# Neural-network predictions for possibly hypothetical materials

1. K2PbTeO6 [R3], Na_K, defect formation energy minimized over growth conditions: ML-r2SCAN with HSE06 band edges (remark: further charges may be stable) formation energy ΔE_f with the Fermi level at the center of the bandgap 0.1 eV
2. LaCuOS [P4/nmm], Mn_Cu: an ML model of the study of a defect (r2SCAN, against HSE06's band edges) (remark: further charges may be stable) ΔE_f of the defect at midgap under optimal growth conditions for its formation 1.1 eV
3. ZnInSnAs3 [Cm], Co_As, defect formation energy minimized over growth conditions: ML-r2SCAN+rVV10 with HSE06 band edges (remark: further charges may be stable) formation energy ΔE_f with the Fermi level at the center of the bandgap 2.1 eV
4. Ag2CdSiTe2Se2 [C2], Al_Si, defect formation energy minimized over growth conditions: ML-r2SCAN+rVV10 with HSE06 band edges (remark: further charges may be stable) formation energy ΔE_f with the Fermi level at the center of the bandgap 0.3 eV
5. ordered CdTe0.25Se0.75 [Pmm2], In_Cd, defect formation energy minimized over growth conditions: ML-r2SCAN+rVV10 with HSE06 band edges (remark: further charges may be stable) formation energy ΔE_f with the Fermi level at the center of the bandgap -0.3 eV
6. Sn2B2OS3 [C2], Cu on B's site, in the growth that favours it most: ML-r2SCAN with HSE06 band edges (remark: further charges may be stable) formation energy ΔE_f with the Fermi level at the center of the bandgap 1.2 eV
7. BaF2 [Fm-3m], S_F, defect formation energy minimized over growth conditions: ML-r2SCAN with HSE06 band edges (remark: further charges may be stable) formation energy ΔE_f with the Fermi level at the center of the bandgap 3.0 eV
8. PrOBr [P4/nmm], N_O, defect formation energy minimized over growth conditions: ML-r2SCAN+rVV10 with HSE06 band edges (remark: further charges may be stable) formation energy ΔE_f with the Fermi level at the center of the bandgap 0.7 eV
9. ZnGa2SiAs4 [I-42m], Al on Si's site, in the growth that favours it most: ML-r2SCAN with HSE06 band edges (remark: further charges may be stable) formation energy ΔE_f with the Fermi level at the center of the bandgap -0.3 eV
10. YBiO3 [R3c], Ti on Y's site, in the growth that favours it most: ML-r2SCAN with HSE06 band edges (remark: further charges may be stable) formation energy ΔE_f with the Fermi level at the center of the bandgap 0.7 eV
11. ZnP4 [P41212], V_Zn, defect formation energy minimized over growth conditions: ML-r2SCAN with HSE06 band edges (remark: further charges may be stable) formation energy ΔE_f with the Fermi level at the center of the bandgap 0.7 eV
12. Cu2CdGeTe2Se2 [C2], Na_Cd, defect formation energy minimized over growth conditions: ML-r2SCAN+rVV10 with HSE06 band edges (remark: further charges may be stable) formation energy ΔE_f with the Fermi level at the center of the bandgap 0.5 eV
13. ordered Sn0.25Ge0.75O2 [Immm], Pd_Sn: an ML model of the study of a defect (r2SCAN, against HSE06's band edges, with one trapped carrier's self-interaction removed) (remark: further charges may be stable) ΔE_f of the defect at midgap under optimal growth conditions for its formation 0.4 eV
14. CdBe2Se3 [Fdd2], Al_Be, defect formation energy minimized over growth conditions: ML-r2SCAN with HSE06 band edges (remark: further charges may be stable) formation energy ΔE_f with the Fermi level at the center of the bandgap 0.2 eV
15. Ga2AlN3 [Imm2], N_Al, defect formation energy minimized over growth conditions: ML-r2SCAN with HSE06 band edges (remark: further charges may be stable) formation energy ΔE_f with the Fermi level at the center of the bandgap 8.5 eV
16. GaSb [F-43m], Tl_Ga, defect formation energy minimized over growth conditions: ML-r2SCAN+rVV10 with HSE06 band edges (remark: further charges may be stable) formation energy ΔE_f with the Fermi level at the center of the bandgap 0.4 eV
17. LaTa3O9 [Pnma], Mn_Ta, defect formation energy minimized over growth conditions: ML-r2SCAN with HSE06 band edges (remark: further charges may be stable) formation energy ΔE_f with the Fermi level at the center of the bandgap 0.1 eV
18. Cs3VSe4 [Pnma], vanadium-on-Se antisite, defect formation energy minimized over growth conditions: ML-r2SCAN with HSE06 band edges (remark: further charges may be stable) formation energy ΔE_f with the Fermi level at the center of the bandgap 2.4 eV
19. MgAs4 [P41212], Ge_As, defect formation energy minimized over growth conditions: ML-r2SCAN with HSE06 band edges (remark: further charges may be stable) formation energy ΔE_f with the Fermi level at the center of the bandgap 0.5 eV
20. AgCu9Be5Si5Te20 [I-4], H_i: an ML model of the study of a defect (r2SCAN+rVV10, against HSE06's band edges) (remark: further charges may be stable) ΔE_f of the defect at midgap under optimal growth conditions for its formation 1.3 eV
21. GeS2 [R-3m], Ti_Ge, defect formation energy minimized over growth conditions: ML-r2SCAN+rVV10 with HSE06 band edges (remark: further charges may be stable) formation energy ΔE_f with the Fermi level at the center of the bandgap 0.3 eV
22. Hf6SN6O2 [P63/mmc], S_i, defect formation energy minimized over growth conditions: ML-r2SCAN with HSE06 band edges (remark: further charges may be stable) formation energy ΔE_f with the Fermi level at the center of the bandgap 4.5 eV
23. NaBaIrH6 [F-43m], V_Na, defect formation energy minimized over growth conditions: ML-r2SCAN with HSE06 band edges (remark: further charges may be stable) formation energy ΔE_f with the Fermi level at the center of the bandgap 1.3 eV
24. InAlN2 [Pna21], interstitial Sn: an ML model of the study of a defect (r2SCAN, against HSE06's band edges) (remark: further charges may be stable) ΔE_f of the defect at midgap under optimal growth conditions for its formation 5.5 eV
25. Ag2CdGeS4 [Pna21], Sb_Ge: an ML model of the study of a defect (r2SCAN, against HSE06's band edges) (remark: further charges may be stable) ΔE_f of the defect at midgap under optimal growth conditions for its formation 0.7 eV
26. Al2TeS2 [Immm], V_S, defect formation energy minimized over growth conditions: ML-r2SCAN+rVV10 with HSE06 band edges (remark: further charges may be stable) formation energy ΔE_f with the Fermi level at the center of the bandgap 1.5 eV
27. Na3Mg(CO3)2Cl [Fd-3], O vacancy, in the growth that favours it most: ML-r2SCAN with HSE06 band edges (remark: further charges may be stable) formation energy ΔE_f with the Fermi level at the center of the bandgap 1.9 eV
28. Zn2Sn2AsN3 [C2], Se_As, defect formation energy minimized over growth conditions: ML-r2SCAN with HSE06 band edges (remark: further charges may be stable) formation energy ΔE_f with the Fermi level at the center of the bandgap -0.1 eV
29. Ca5MgO6 [C2/m], H_i: an ML model of the study of a defect (r2SCAN, against HSE06's band edges) (remark: further charges may be stable) ΔE_f of the defect at midgap under optimal growth conditions for its formation 1.4 eV
30. LuBiO3 [C2/c], Ga_i, defect formation energy minimized over growth conditions: ML-r2SCAN with HSE06 band edges (remark: further charges may be stable) formation energy ΔE_f with the Fermi level at the center of the bandgap 2.5 eV
31. BeSc2Si2O8 [C2/c], V_O, defect formation energy minimized over growth conditions: ML-r2SCAN with HSE06 band edges (remark: further charges may be stable) formation energy ΔE_f with the Fermi level at the center of the bandgap 0.8 eV
32. Bi2Te3 [R-3m], Mn_Bi, defect formation energy minimized over growth conditions: ML-r2SCAN+rVV10 with HSE06 band edges (remark: further charges may be stable) formation energy ΔE_f with the Fermi level at the center of the bandgap 0.2 eV